{"compound": "La6RhN2S3", "space_group": "C2/m", "method": "ML-r²SCAN+rVV10", "hyperbolic bandwidth [eV]": 0.000}
{"compound": "Rh₂SrP₂", "space_group": "I4/mmm, tetragonal", "method": "ML-r²SCAN", "hyperbolic bandwidth [eV]": 0.000}
{"compound": "Ti2CoIn2", "space_group": "I41/amd", "method": "ML-r²SCAN", "hyperbolic bandwidth [eV]": 0.000}
{"compound": "AlCu₂Sm", "space_group": "Pnma, orthorhombic", "method": "ML-r²SCAN", "hyperbolic bandwidth [eV]": 0.000}
{"compound": "Os₂Sc₃Si₃", "space_group": "Cmcm, orthorhombic", "method": "ML-r²SCAN", "hyperbolic bandwidth [eV]": 0.000}
{"compound": "TaPd10", "space_group": "C2/m", "method": "ML-r²SCAN", "hyperbolic bandwidth [eV]": 0.000}
{"compound": "Rh₁₀SnAg₁₆Sr₆", "space_group": "I4mm, tetragonal", "method": "ML-r²SCAN", "hyperbolic bandwidth [eV]": 0.000}
{"compound": "Pt₆Ag₄Ba", "space_group": "P6̄m2, hexagonal", "method": "ML-r²SCAN", "hyperbolic bandwidth [eV]": 0.000}
{"compound": "Ga₃ScCa₂", "space_group": "Cm, monoclinic", "method": "ML-r²SCAN", "hyperbolic bandwidth [eV]": 0.000}
{"compound": "Ni₅N₂Ga", "space_group": "P4/mmm, tetragonal", "method": "ML-r²SCAN", "hyperbolic bandwidth [eV]": 0.000}
{"compound": "Sn₆PtSr₂", "space_group": "Amm2, orthorhombic", "method": "ML-r²SCAN", "hyperbolic bandwidth [eV]": 0.003}
{"compound": "Ca2Sc3CdSnPd3", "space_group": "P31m", "method": "ML-r²SCAN", "hyperbolic bandwidth [eV]": 0.000}